Output of a DFT surrogate for known or invented materials (not first-principles results)

formula  symmetry  theory  estimated band gap Eg [eV]
triclinic CsSbH2Cl8  P-1, #2  ML-r2SCAN+rVV10  2.41
rhombohedral Ti3NbSe8  R-3m, #166  ML-r2SCAN+rVV10  0.00
monoclinic Li4YIn3BrN5  C2/m, #12  ML-DFT (r2SCAN)  1.83
K3La2AcTe6  C2/m  ML-r2SCAN+rVV10  1.98